Properties predicted by machine learning for possibly hypothetical materials (not calculations):

Q: What does ML-r²SCAN with HSE06's shift give for amorphous In76Nb24 oxide (remark: a learned potential made the glass; this method failed a lab check)?
A: The predicted optical band gap E$_g$ from the Tauc plot is 3.2 eV.

Q: What does ML-r²SCAN with HSE06's shift give for tantalum lanthanum zirconium magnesium oxide glass (La/(Ta+La+Zr+Mg) = 0.29, Zr/(Ta+La+Zr+Mg) = 0.18, Mg/(Ta+La+Zr+Mg) = 0.17) (remark: a learned potential made the glass; this method failed a lab check)?
A: The predicted optical band gap E$_g$ from the Tauc plot is 5.1 eV.

Task: estimate the ML-r²SCAN with HSE06's shift result for boron lanthanum bismuth oxide glass (B$_{0.66}$La$_{0.22}$Bi$_{0.12}$O$_{1.5}$) (remark: a learned potential made the glass; this method failed a lab check).
Answer: predicted optical band gap E$_g$ from the Tauc plot 4.9 eV

Q: What does ML-r²SCAN with HSE06's shift give for As-Te-Ge glass (32 at.% Te and 13 at.% Ge, balance As) (remark: a learned potential made the glass; this method failed a lab check)?
A: The predicted optical band gap E$_g$ from the Tauc plot is 0.7 eV.

Q: What does ML-r²SCAN with HSE06's shift give for amorphous B50Al50 oxynitride with 6% N (remark: a learned potential made the glass; this method failed a lab check)?
A: The predicted optical band gap E$_g$ from the Tauc plot is 6.3 eV.

Q: What does ML-r²SCAN with HSE06's shift give for amorphous As14Te25Se61 (remark: a learned potential made the glass; this method failed a lab check)?
A: The predicted optical band gap E$_g$ from the Tauc plot is 1.0 eV.

Q: What does ML-r²SCAN with HSE06's shift give for indium tantalum oxide glass (In$_{0.87}$Ta$_{0.13}$O$_{1.63}$) (remark: a learned potential made the glass; this method failed a lab check)?
A: The predicted optical band gap E$_g$ from the Tauc plot is 2.7 eV.

Q: What does ML-r²SCAN with HSE06's shift give for indium zinc germanium oxide glass (Zn/(In+Zn+Ge) = 0.23, Ge/(In+Zn+Ge) = 0.1) (remark: a learned potential made the glass; this method failed a lab check)?
A: The predicted optical band gap E$_g$ from the Tauc plot is 2.1 eV.

Q: What does ML-r²SCAN with HSE06's shift give for niobium silicon oxide glass (Si/(Nb+Si) = 0.35) (remark: a learned potential made the glass; this method failed a lab check)?
A: The predicted optical band gap E$_g$ from the Tauc plot is 4.4 eV.

Q: What does ML-r²SCAN with HSE06's shift give for amorphous Ge22Se43S35 (remark: a learned potential made the glass; this method failed a lab check)?
A: The predicted optical band gap E$_g$ from the Tauc plot is 2.0 eV.

Task: estimate the ML-r²SCAN with HSE06's shift result for SiNbON glass (31 at.% Si, 3.8 at.% Nb, 52.1 at.% O and 13 at.% N) (remark: a learned potential made the glass; this method failed a lab check).
Answer: predicted optical band gap E$_g$ from the Tauc plot 4.0 eV

Task: estimate the ML-r²SCAN with HSE06's shift result for amorphous Zn65P29Al6 oxide (remark: a learned potential made the glass; this method failed a lab check).
Answer: predicted optical band gap E$_g$ from the Tauc plot 4.0 eV

Q: What does ML-r²SCAN with HSE06's shift give for hafnium tellurium oxide glass (Hf$_{0.75}$Te$_{0.25}$O$_2$) (remark: a learned potential made the glass; this method failed a lab check)?
A: The predicted optical band gap E$_g$ from the Tauc plot is 4.2 eV.

Q: What does ML-r²SCAN with HSE06's shift give for Te-S-As glass (45 at.% S and 10 at.% As, balance Te) (remark: a learned potential made the glass; this method failed a lab check)?
A: The predicted optical band gap E$_g$ from the Tauc plot is 0.8 eV.

Q: What does ML-r²SCAN with HSE06's shift give for LaBaHfON glass (18 at.% La, 13.2 at.% Ba, 12.8 at.% Hf, 36.4 at.% O and 19.6 at.% N) (remark: a learned potential made the glass; this method failed a lab check)?
A: The predicted optical band gap E$_g$ from the Tauc plot is 3.0 eV.

Q: What does ML-r²SCAN with HSE06's shift give for SiMgBON glass (27.4 at.% Si, 6.7 at.% Mg, 3 at.% B, 57.3 at.% O and 5.7 at.% N) (remark: a learned potential made the glass; this method failed a lab check)?
A: The predicted optical band gap E$_g$ from the Tauc plot is 6.3 eV.

Q: What does ML-r²SCAN with HSE06's shift give for tellurium hafnium zinc oxide glass (Hf/(Te+Hf+Zn) = 0.36, Zn/(Te+Hf+Zn) = 0.09) (remark: a learned potential made the glass; this method failed a lab check)?
A: The predicted optical band gap E$_g$ from the Tauc plot is 3.8 eV.

Q: What does ML-r²SCAN with HSE06's shift give for silicon barium boron lanthanum oxide glass (Ba/(Si+Ba+B+La) = 0.22, B/(Si+Ba+B+La) = 0.2, La/(Si+Ba+B+La) = 0.07) (remark: a learned potential made the glass; this method failed a lab check)?
A: The predicted optical band gap E$_g$ from the Tauc plot is 6.5 eV.

Q: What does ML-r²SCAN with HSE06's shift give for amorphous Ge17Se67Te16 (remark: a learned potential made the glass; this method failed a lab check)?
A: The predicted optical band gap E$_g$ from the Tauc plot is 1.3 eV.

Q: What does ML-r²SCAN with HSE06's shift give for amorphous Y47Si31Lu14Ti8 oxide (remark: a learned potential made the glass; this method failed a lab check)?
A: The predicted optical band gap E$_g$ from the Tauc plot is 4.6 eV.

Q: What does ML-r²SCAN with HSE06's shift give for BiSiHfON glass (23.6 at.% Bi, 10.1 at.% Si, 8.4 at.% Hf, 29 at.% O and 29 at.% N) (remark: a learned potential made the glass; this method failed a lab check)?
A: The predicted optical band gap E$_g$ from the Tauc plot is 2.7 eV.

Task: estimate the ML-r²SCAN with HSE06's shift result for amorphous B39Si29As24Al8 oxide (remark: a learned potential made the glass; this method failed a lab check).
Answer: predicted optical band gap E$_g$ from the Tauc plot 5.8 eV

Q: What does ML-r²SCAN with HSE06's shift give for Se-Te-Ge glass (19 at.% Te and 15 at.% Ge, balance Se) (remark: a learned potential made the glass; this method failed a lab check)?
A: The predicted optical band gap E$_g$ from the Tauc plot is 1.3 eV.

Q: What does ML-r²SCAN with HSE06's shift give for Se-Ge-Hf glass (21 at.% Ge and 5 at.% Hf, balance Se) (remark: a learned potential made the glass; this method failed a lab check)?
A: The predicted optical band gap E$_g$ from the Tauc plot is 1.7 eV.

Task: estimate the ML-r²SCAN with HSE06's shift result for amorphous Ta54Hf30Zr16 oxide (remark: a learned potential made the glass; this method failed a lab check).
Answer: predicted optical band gap E$_g$ from the Tauc plot 4.8 eV

Q: What does ML-r²SCAN with HSE06's shift give for amorphous N44Zr32La20Hf4 oxide (remark: a learned potential made the glass; this method failed a lab check)?
A: The predicted optical band gap E$_g$ from the Tauc plot is 4.3 eV.

Task: estimate the ML-r²SCAN with HSE06's shift result for HfTaON glass (18.5 at.% Hf, 15.7 at.% Ta, 44.7 at.% O and 21.1 at.% N) (remark: a learned potential made the glass; this method failed a lab check).
Answer: predicted optical band gap E$_g$ from the Tauc plot 3.4 eV

Q: What does ML-r²SCAN with HSE06's shift give for amorphous Al95Si5 oxynitride with 30% N (remark: a learned potential made the glass; this method failed a lab check)?
A: The predicted optical band gap E$_g$ from the Tauc plot is 4.6 eV.

Task: estimate the ML-r²SCAN with HSE06's shift result for titanium lanthanum aluminum oxide glass (La/(Ti+La+Al) = 0.41, Al/(Ti+La+Al) = 0.09) (remark: a learned potential made the glass; this method failed a lab check).
Answer: predicted optical band gap E$_g$ from the Tauc plot 4.5 eV

Q: What does ML-r²SCAN with HSE06's shift give for lanthanum hafnium magnesium oxide glass (Hf/(La+Hf+Mg) = 0.32, Mg/(La+Hf+Mg) = 0.26) (remark: a learned potential made the glass; this method failed a lab check)?
A: The predicted optical band gap E$_g$ from the Tauc plot is 5.4 eV.

Task: estimate the ML-r²SCAN with HSE06's shift result for silicon hafnium boron oxide glass (Hf/(Si+Hf+B) = 0.21, B/(Si+Hf+B) = 0.2) (remark: a learned potential made the glass; this method failed a lab check).
Answer: predicted optical band gap E$_g$ from the Tauc plot 6.4 eV

Q: What does ML-r²SCAN with HSE06's shift give for amorphous Y49Hf31Ti20 oxide (remark: a learned potential made the glass; this method failed a lab check)?
A: The predicted optical band gap E$_g$ from the Tauc plot is 4.5 eV.